Estimated by a model fitted to DFT

{"compound": "ZrSiO4", "space_group": "I41/amd", "system": "Te migration by the interstitial mechanism, zircon-type, charge +6", "method": "ML-r²SCAN", "migration barrier [eV]": 2.22}
{"compound": "wurtzite GaN", "system": "W-Fe pair (W(Ga)–Fe(Ga))", "method": "ML-predicted HSE06", "binding energy (positive if they attract) (Fermi level at the conduction band's bottom) [eV]": 0.45}
{"compound": "monoclinic ZrO2", "space_group": "P21/c, monoclinic", "system": "Mn-F pair (Mn(Zr)–F(O))", "method": "ML-estimated HSE06", "binding energy (positive if they attract) (F_O(+1) + Mn_Zr(0) → F_O–Mn_Zr(+1)) [eV]": 0.12}
{"compound": "2H-WS2", "system": "Si-Cl pair (Si(S)–Cl(S))", "method": "ML-estimated HSE06", "remark": "shallow levels aren't counted", "transition level above valence band (0/-1) [eV]": 0.78}
{"compound": "BAs", "space_group": "F-43m, cubic", "system": "Pd interstitial migration, zinc-blende, neutral", "method": "ML-estimated r²SCAN", "migration barrier [eV]": 1.05}
{"compound": "AlN", "space_group": "P63mc, hexagonal", "system": "S interstitial migration, wurtzite, +2 charge state", "method": "ML-estimated r²SCAN", "migration barrier [eV]": 1.68}
{"compound": "ordered Hf0.5Zr0.5O2", "space_group": "Pc, monoclinic", "system": "vacancy-Cd pair (V(O)–Cd(Zr)), ordered alloy", "method": "ML-estimated HSE06", "binding energy (positive if they attract) (Cd_Zr(-2) + v_O(0) → Cd_Zr–v_O(-2)) [eV]": 1.05}
{"compound": "rhombohedral LaAlO3", "system": "Na-As pair (Na(Al)–As(La))", "method": "estimated HSE06", "remark": "shallow levels aren't counted", "transition level above valence band (+1/0) [eV]": 0.8}
{"compound": "periclase (MgO)", "system": "Li-La pair (Li(i)–La(Mg))", "method": "ML-HSE06", "remark": "shallow levels aren't counted", "transition level above valence band (+2/0) [eV]": 6.24}
{"compound": "diamond cubic Si", "space_group": "Fd-3m", "system": "interstitial Si next to interstitial vanadium (V, which isn't a vacancy)", "method": "ML-predicted HSE06", "binding energy (positive if they attract) (Si_i(0) + vanadium_i(0) → Si_i–vanadium_i(0)) [eV]": 2.46}
{"compound": "Ni", "space_group": "Fm-3m, cubic", "system": "V(Ni)-mediated O(Ni) diffusion, fcc", "method": "ML-predicted r²SCAN", "migration barrier [eV]": 1.04}
{"compound": "cubic CdTe", "system": "N-Co pair (N(i)–Co(i))", "method": "estimated HSE06", "binding energy (positive if they attract) (between neutral defects) [eV]": 1.66}
{"compound": "alpha-quartz SiO2", "system": "Fe-Zr pair (Fe(i)–Zr(Si))", "method": "ML-HSE06", "remark": "shallow levels aren't counted", "transition level above valence band (+1/0) [eV]": 4.15}
{"compound": "beta-Ga2O3", "space_group": "C2/m, monoclinic", "system": "Na-As pair (Na(i)–As(O))", "method": "estimated HSE06", "binding energy (positive if they attract) (As_O(+5) + Na_i(+1) → As_O–Na_i(+6)) [eV]": -1.38}
{"compound": "cubic Y2O3", "space_group": "Ia-3", "system": "C on Y's site next to a vacancy of Y", "method": "surrogate HSE06", "binding energy (positive if they attract) (C_Y(-1) + v_Y(-3) → C_Y–v_Y(-4)) [eV]": 0.12}
{"compound": "fluorite CeO2", "system": "Mn-Re pair (Mn(i)–Re(Ce))", "method": "ML-predicted HSE06", "remark": "shallow levels aren't counted", "transition level above valence band (-1/-2) [eV]": 3.31}
{"compound": "zinc-blende ZnSe", "space_group": "F-43m, cubic", "system": "Ni-vacancy pair (Ni(i)–V(Se))", "method": "ML-estimated HSE06", "binding energy (positive if they attract) (v_Se(0) + Ni_i(0) → v_Se–Ni_i(0)) [eV]": 0.79}
{"compound": "bixbyite In2O3", "space_group": "Ia-3", "system": "As on O's site next to a vacancy of O", "method": "ML-HSE06", "remark": "shallow levels aren't counted", "transition level above valence band (+5/+3) [eV]": 0.95}
{"compound": "molybdenite (MoS2)", "space_group": "P63/mmc, hexagonal", "system": "Ti-Ga pair (Ti(Mo)–Ga(Mo))", "method": "ML-predicted HSE06", "binding energy (positive if they attract) (between neutral defects) [eV]": 0.27}
{"compound": "C", "space_group": "Fd-3m, cubic", "system": "As interstitial migration, diamond-cubic, +3 charge state", "method": "ML-estimated r²SCAN", "migration barrier [eV]": 4.23}
{"compound": "CuAu-I ordered In0.5Ga0.5As", "space_group": "P-4m2, tetragonal", "system": "W-Sc pair (W(In)–Sc(In)), ordered alloy", "method": "ML-HSE06", "binding energy (positive if they attract) (Sc_In(0) + W_In(+3) → Sc_In–W_In(+3)) [eV]": -0.09}
{"compound": "GeO2", "space_group": "P3121, trigonal", "system": "Nb interstitial migration, α-quartz, +3 charge state", "method": "ML-estimated r²SCAN", "migration barrier [eV]": 1.65}
{"compound": "cuprite (Cu2O)", "system": "Na-Cd pair (Na(i)–Cd(Cu))", "method": "ML-predicted HSE06", "remark": "shallow levels aren't counted", "transition level above valence band (+2/+1) [eV]": 1}
{"compound": "zinc-blende AlAs", "space_group": "F-43m", "system": "Cl on As's site next to Ta on Al's site", "method": "ML-predicted HSE06", "binding energy (positive if they attract) (between neutral defects) [eV]": 0.91}
{"compound": "α-Al2O3", "system": "Co-C pair (Co(i)–C(O))", "method": "estimated HSE06", "binding energy (positive if they attract) (C_O(+6) + Co_i(+2) → C_O–Co_i(+8)) [eV]": -2.97}
{"compound": "beta-Si3N4", "system": "Cr-P pair (Cr(i)–P(Si))", "method": "surrogate HSE06", "remark": "shallow levels aren't counted", "transition level above valence band (0/-1) [eV]": 3.62}
{"compound": "HfO2", "space_group": "Pca21, orthorhombic", "system": "K-F pair (K(i)–F(O))", "method": "surrogate HSE06", "binding energy (positive if they attract) (F_O(-1) + K_i(+1) → F_O–K_i(0)) [eV]": 0.64}
{"compound": "wurtzite ZnO", "space_group": "P63mc", "system": "As on Zn's site next to Ba on Zn's site", "method": "ML-estimated HSE06", "binding energy (positive if they attract) (As_Zn(+1) + Ba_Zn(0) → As_Zn–Ba_Zn(+1)) [eV]": 0.31}
{"compound": "zinc-blende GaP", "space_group": "F-43m", "system": "N on P's site next to interstitial Li", "method": "estimated HSE06", "binding energy (positive if they attract) (Fermi level at the valence band's top) [eV]": -0.03}
{"compound": "bromellite (BeO)", "system": "Si-F pair (Si(Be)–F(O))", "method": "ML-HSE06", "binding energy (positive if they attract) (F_O(+1) + Si_Be(+2) → F_O–Si_Be(+3)) [eV]": -1.9}
{"compound": "zinc-blende GaAs", "space_group": "F-43m, cubic", "system": "Sn-Re pair (Sn(Ga)–Re(Ga))", "method": "ML-predicted HSE06", "binding energy (positive if they attract) (Re_Ga(0) + Sn_Ga(+1) → Re_Ga–Sn_Ga(+1)) [eV]": 0.09}
{"compound": "zinc-blende InP", "system": "O-Zn pair (O(i)–Zn(In))", "method": "estimated HSE06", "binding energy (positive if they attract) (between neutral defects) [eV]": 0.12}